# ML estimates for real and hypothetical materials (not simulated directly)

At the ML-DFT-HSE06 level, the (110) surface of C20H12Cd3N14S6 (P-1) (from the bulk band edges) shows an ionization potential (IP) of 7.02 eV.
According to ML-DFT-HSE06, Cr1 F8 Lu2 Ti1(113) surface (P1̄, #2) (from the bulk band edges) has an ionization potential (IP) of 4.55 eV.
According to ML-DFT-HSE06, Al2 Cd1 O8 Ti2(0001) surface (P3̄, #147) (from the bulk band edges) has an ionization potential (IP) of 7.89 eV.
According to ML-DFT-r2SCAN, ordered Hf₀.₂₅Ti₀.₇₅O₂(011̄) surface (P1̄, #2) (from the bulk band edges) has an ionization potential (IP) of 7.48 eV.
According to ML-DFT-HSE06, NiSnF₆·6H₂O(101̄4) surface (R3̄, #148) (from the bulk band edges) has an ionization potential (IP) of 8.28 eV.
At the ML-DFT-HSE06 level, the (110) surface of KNa2Bi (Fm-3m) (from the bulk band edges) shows an ionization potential (IP) of 3.11 eV.
According to ML-DFT-HSE06, K1 Pa1 Pt1 S3(210) surface (Cmcm, #63) (from the bulk band edges) has an ionization potential (IP) of 4.99 eV.
At the ML-r2SCAN+rVV10 level, Ba2 I2 O2 Sn1(010) surface (Imm2, #44) (from the bulk band edges) shows an ionization potential (IP) of 4.87 eV.
At the ML-DFT-HSE06 level, O8 Pb5 Sn1(001) surface (P2₁2₁2, #18) (from the bulk band edges) shows an ionization potential (IP) of 5.58 eV.
According to ML-r2SCAN+U, the (100) surface of SrV(PO4)2 (C2/m) (from the bulk band edges) has an ionization potential (IP) of 8.14 eV.
At the ML-r2SCAN+rVV10 level, Lu1 N2 Tl1(101̄10) surface (R3̄m, #166) (from the bulk band edges) shows an ionization potential (IP) of 4.40 eV.
At the ML-DFT-r2SCAN level, Ca1 Mg4 O5(101) surface (C2/m, #12) (from the bulk band edges) shows an ionization potential (IP) of 4.87 eV.
At the ML-DFT-r2SCAN level, Ga1 O7 Rh1 Zn4(101̄0) surface (P6₃/mmc, #194) (from the bulk band edges) shows an ionization potential (IP) of 5.48 eV.
According to ML-r2SCAN+rVV10, Br2 I4 K2 Nb1(100) surface (C2/m, #12) (from the bulk band edges) has an ionization potential (IP) of 5.48 eV.
At the ML-r2SCAN+rVV10 level, the (110) surface of TlLuSi2S7 (P21/c) (from the bulk band edges) shows an ionization potential (IP) of 6.55 eV.
At the ML-DFT-r2SCAN level, Hf1 Na2 O3(100) surface (C2/c, #15) (from the bulk band edges) shows an ionization potential (IP) of 4.46 eV.
At the ML-DFT-r2SCAN level, the (01-12) surface of AgYO2 (R-3m) (from the bulk band edges) shows an ionization potential (IP) of 5.32 eV.
At the ML-r2SCAN+rVV10 level, Cs1 S8 Sc5(021) surface (C2/m, #12) (from the bulk band edges) shows an ionization potential (IP) of 5.46 eV.
According to ML-DFT-r2SCAN, Mg2 O7 Si2 Zn1(100) surface (P4̄2₁m, #113) (from the bulk band edges) has an ionization potential (IP) of 8.00 eV.
According to ML-DFT-HSE06, Cr1 Mn1 O4(110) surface (C2/m, #12) (from the bulk band edges) has an ionization potential (IP) of 7.10 eV.
At the ML-r2SCAN+rVV10 level, Fe2 K1 Se3(010) surface (Cmcm, #63) (from the bulk band edges) shows an ionization potential (IP) of 4.96 eV.
At the ML-DFT-HSE06 level, Co1 O19 S2 Te2 Tm2 V2(010) surface (P1̄, #2) (from the bulk band edges) (remark: 4f levels left out) shows an ionization potential (IP) of 7.84 eV.
According to ML-DFT-HSE06, Al4 N5 Y1(120) surface (Pca2₁, #29) (from the bulk band edges) has an ionization potential (IP) of 4.82 eV.
At the ML-r2SCAN+rVV10 level, the (001) surface of CsRbOsBr5Cl (I4mm) (from the bulk band edges) shows an ionization potential (IP) of 5.27 eV.
According to ML-DFT-r2SCAN, As2 Cu1 O8 Zn2(010) surface (C2/m, #12) (from the bulk band edges) has an ionization potential (IP) of 7.32 eV.
At the ML-DFT-HSE06 level, Cd2 Mg1 O3(001) surface (Cc, #9) (from the bulk band edges) shows an ionization potential (IP) of 6.43 eV.
According to ML-r2SCAN+rVV10, wurtz-kesterite Ag₂CdSnS₄(010) surface (from the bulk band edges) has an ionization potential (IP) of 6.04 eV.
According to ML-DFT-HSE06, F11 La7 O5(100) surface (C2, #5) (from the bulk band edges) has an ionization potential (IP) of 6.52 eV.
At the ML-DFT-r2SCAN level, Ca1 Er2 O4(101) surface (Pnma, #62) (from the bulk band edges) (remark: 4f levels left out) shows an ionization potential (IP) of 5.82 eV.
At the ML-r2SCAN+rVV10 level, C₂H₄KO₅P(001) surface (P2₁/c, #14) (from the bulk band edges) shows an ionization potential (IP) of 6.85 eV.
According to ML-DFT-HSE06, Ca6 Se1 Te5(131) surface (C2/m, #12) (from the bulk band edges) has an ionization potential (IP) of 4.94 eV.
At the ML-DFT-HSE06 level, Mg1 O8 P2 Ti1(131) surface (C2/m, #12) (from the bulk band edges) shows an ionization potential (IP) of 9.11 eV.